Properties predicted by machine learning for materials that may not exist (not first-principles results)

With ML-r2SCAN and r2SCAN+rVV10, we obtain for MgAs2 (magnesium arsenide) (P2_1/c) an ε_inf of 8.6.
Calculations on Ag2HfGeS4 (Pmn2_1) with ML-DFT-r2SCAN yield an ε_inf of 8.2.
Calculations on Ba4Sc2O7 (barium scandium oxide) (P-1) with ML-DFT-HSE06 yield an ε_inf of 3.57.
Calculations on AlTlGaAs3 (aluminum thallium gallium arsenide) (C2/c) with ML-DFT-HSE06 yield an ε_inf of 12.0.
Calculations on SrSc2SiO6 (C2/c) with ML-DFT-r2SCAN yield an ε_inf of 3.28.
Calculations on Pb4Zr3TiO12 (lead zirconium titanium oxide) (Fddd) with ML-r2SCANh yield an ε_inf of 5.66.
With ML-r2SCAN0, we obtain for Lu3ScO6 (lutetium scandium oxide) (R-3) an ε_inf of 3.48.
Calculations on Ba3Hf2O7 (barium hafnium oxide) (I4/mmm) with ML-r2SCANh yield an ε_inf of 3.98.
With ML-DFT-r2SCAN, we obtain for intermetallic CsPt (Fm-3m) a high-frequency dielectric constant ε_∞ (r2SCAN) of 6.55.
With ML-DFT-r2SCAN, we obtain for Li5As3W3O19 (I2_13) an ε_inf of 3.63.
With ML-DFT-HSE06, we obtain for Zn2SiO4 (Fd-3m) an ε_inf of 3.48.
With ML-DFT-HSE06, we obtain for Al4SiTe4 (P63mc) an ε_inf of 7.74.
With ML-DFT-r2SCAN, we obtain for WSeS (Pnnm) a high-frequency dielectric constant ε_∞ (r2SCAN) of 11.4.
Calculations on GdSc3O6 (gadolinium scandium oxide) (Ibca) with ML-DFT-r2SCAN yield an ε_inf of 4.22.
Calculations on Y2RhPtO6 (yttrium rhodium platinum oxide) (P2_1/c) with ML-DFT-HSE06 yield an ε_inf of 6.37.
With ML-DFT-r2SCAN, we obtain for LiAgAl2Te4 (lithium silver aluminum telluride) (I-4) a high-frequency dielectric constant ε_∞ (r2SCAN) of 6.49.
Calculations on Lu4TiSn3O14 (lutetium titanium tin oxide) (R-3m) with ML-DFT-r2SCAN yield an ε_inf of 4.37.
Calculations on ordered Sn0.5Ge0.5S2 (P-42c) with ML-DFT-HSE06 yield an ε_inf of 5.17.
With ML-DFT-HSE06, we obtain for CuGaOS (I2_12_12_1) an ε_inf of 5.47.
Calculations on KGeB3 (R-3m) with ML-DFT-r2SCAN yield an ε_inf of 6.86.
Calculations on AtO2 (P2_1/c) with ML-DFT-HSE06 yield an ε_inf of 5.77.
With ML-DFT-r2SCAN, we obtain for NaLiSn2F3Cl3 (R3) a high-frequency dielectric constant ε_∞ (r2SCAN) of 3.08.
Calculations on BeAl2SiO6 (P4_2/nmc) with ML-DFT-HSE06 yield an ε_inf of 2.98.
Calculations on Na2TlHf6N9 (sodium thallium hafnium nitride) (C2/c) with ML-DFT-HSE06 yield an ε_inf of 6.92.
With ML-DFT-HSE06, we obtain for ZnCoF6 (R-3) an ε_inf of 3.05.
Calculations on CsGdHgSe3 (cesium gadolinium mercury selenide) (Cmcm) with ML-DFT-HSE06 yield an ε_inf of 5.51.
With ML-DFT-HSE06, we obtain for Rb2SnCl6 (rubidium tin chloride) (Fm-3m) an ε_inf of 2.73.
Calculations on Rb2Bi2Ga2O7 (rubidium bismuth gallium oxide) (P-4m2) with ML-DFT-r2SCAN yield a high-frequency dielectric constant ε_∞ (r2SCAN) of 3.34.
Calculations on Li2ZrO3 (lithium zirconium oxide) (R-3) with ML-DFT-r2SCAN yield a high-frequency dielectric constant ε_∞ (r2SCAN) of 3.74.
Calculations on BGa7O12 (Cmc2_1) with ML-DFT-HSE06 yield an ε_inf of 3.28.
Calculations on Ag4Ga3Si3O12Br (P-43n) with ML-DFT-HSE06 yield an ε_inf of 2.80.
With ML-DFT-HSE06, we obtain for Ca2MnZnO8 (calcium manganese zinc oxide) (P2_1/c) an ε_inf of 4.05.